Machine-learning estimates, not calculations

Calculations on cubic Pd16S7(110) deposited on fluorite-type DyH2(110) with estimated r2SCAN+rVV10 yield an interfacial work of separation of 2.69 J m⁻².